| Crystal | Space group | Case | Functional | Remark | Result |
|---|---|---|---|---|---|
| tetragonal Mo-Fe-Pt compound MoFePt$_6$ | P4/mmm | (203) surface plane | ML-r2SCAN | - | work function 5.1 eV |
| Lu/Si (110) Schottky contact, with segregated Se | - | - | ML-r2SCAN | - | interface energy -2.1 J/m² |
| bilayer TaBr | - | - | ML-r2SCAN+rVV10 | this method failed a lab check | work of separation 0.31 J/m² |
| GaZrBr2Cl | Immm | - | ML-r2SCAN+rVV10 | - | predicted band gap 0.6 eV |
| monoclinic Ti$_2$SiNiB$_2$Se$_5$S$_6$ | P2$_1$/c | - | ML-r2SCAN+rVV10 | - | formation energy -0.8 eV/atom |
| amorphous Ge29As71 | - | - | ML-r2SCAN+rVV10 | a learned potential made the glass | Young's modulus 40 GPa |
| MgOs3B4 | Cmcm | - | ML-r2SCAN | - | mean linear thermal expansion at 300 K 6 ppm/K |
| Bi2O(SO4) | C2/m | - | ML-r2SCAN and r2SCAN+rVV10 | - | static dielectric constant 32 |